Estimates, from a fitted model

Table. ML-estimated modulus of elasticity [GPa].
Eu0.42Ni4Be7.4Sn4.6, 158
vanadium pentasulfide (V2S5) (space group C2/m), 64
SnNi2Ge2, 133
Ti0.96P0.04C0.33N0.58, 447
Ta3Cs, 65
Ca4NbIn2, 56
Ni0.08Cu0.92, 148
Hf0.38Nb0.62B2, 541
MnLi2O4, 65
Fe0.95Ni0.05, 191
ZrRh4.9Ni0.1, 291
Ta0.98Nb0.02C0.94, 508
InPr2C, 85
HfTiWC3, 480
Al5I4Pd, 31.2
Mg2.98Er0.02Sb2, 40.0
PbErMn, 88
Ti4ZrIn4N (space group Fm-3m), 164
V2B (space group Fd-3m), 415
SrTi6Si6N4 (space group C2/c), 270
Ge0.25In0.75, 25.4
Au0.47Mn0.53 (space group Fm-3m), 100
Au6Ge5 (space group C2/c), 67
Ho2LaSbO7, 212